A fitted model's guesses.

* ZrRu3Sn2 [C2/m, #12]: ML-r²SCAN absorption cross section per particle volume (C_abs/V) for a small sphere immersed in water, 400 to 700 nm 8.61 μm²/μm³